This document contains no calculations or measurements, only machine-learned estimates of what each named method would give. Some random noise has been added.

The short answer is that the ML-estimated HSE06 defect-pair binding energy for a pair of adjacent defects in single-layer MoSe<sub>2</sub> comprising an adsorbed Mo atom and one F atom adsorbed on the sheet (remark: all defects neutral) is about 2.57 eV.
Based on ML-estimated HSE06, the E_bind for neutral pair from neutral constituents (energy released on pairing) for a tellurium dopant on an arsenic site complexed with an antimony dopant on an arsenic site in B3 AlAs is estimated at 0.4 eV.
Within ML-estimated HSE06, the binding energy of the complex (neutral pair from neutral constituents, positive if bound) for a vacancy of In next to As on Zn's site in InGaZnO4 (P2/m, an ordered alloy) comes to about 5.0 eV.
Based on ML-estimated HSE06, the pairing energy for neutral defects (positive if bound) for an As-on-P substitution paired with a B interstitial defect (As_P–B_i) in InP is estimated at about 0.72 eV.
Estimated binding energy of the complex (neutral pair from neutral constituents, > 0 is attractive) for the Co-Sb pair (Co_i–Sb_P) in InP (ML-estimated HSE06): 0.4 eV.
The ML-estimated HSE06 data give the pairing energy for neutral pair from neutral constituents (positive = bound) for the (H_C–Ag_Si) defect complex in zinc-blende CSi as 3.3 eV.
If ML-estimated HSE06 is used for the Cd-vacancy pair (Cd_In–V_O) in IGZO (#10, ordered alloy phase), the resulting binding energy (neutral defects, energy released on pairing) is 2.89 eV.
For the hafnium–chlorine complex (Hfᵢ–Clᵢ) in AlAs, the E_bind for neutral defects (positive if bound) at the ML-estimated HSE06 level of theory is 2.3 eV.
For the association energy for neutral defects (positive means attraction) for the O-Au pair (O_i–Au_i) in Hf1 O4 Zr1 (Pc, an ordered alloy), the ML-estimated HSE06 value is 1.6 eV.
Question: For interstitial molybdenum next to a substitutional sulfur impurity at the oxygen site in alpha-alumina (R-3c), what is the binding energy (positive if they attract) (between neutral defects) in ML-estimated HSE06? Answer: 0.4 eV.
What does ML-estimated HSE06 give for the association energy (positive means attraction) for neutral defects of a vacancy of Ti next to Ba on Ti's site in rutile TiO2 (P42/mnm)? 2.8 eV.
In the ML-estimated HSE06 description of the Cl_S–Cᵢ complex in molybdenite (MoS₂) (No. 194), the pair binding energy (neutral defects, positive if bound) is 0.1 eV.
Here the association energy for neutral defects (positive if bound) for nickel on the titanium site paired with the oxygen vacancy in tetragonal strontium titanium oxide (I4/mcm, no. 140) is given by ML-estimated HSE06 as 4.2 eV.
The binding energy Eb for neutral defects (energy released on pairing) obtained with ML-estimated HSE06 for the Re_Hf–Te_O complex in monoclinic ordered Hf₀.₅Zr₀.₅O₂ (Pc, ordered alloy phase) is 2.2 eV.
According to ML-estimated HSE06, the E_bind (neutral pair from neutral constituents, positive = bound) for vanadium on Ga's site next to interstitial Ta in InGaZnO4 (P2/m, an ordered alloy) equals about 0.28 eV.
Evaluating the association energy for neutral defects (positive = bound) for the Zn_Ce–Fe_i pair in ceria (ceric oxide) with ML-estimated HSE06 gives about 4.87 eV.
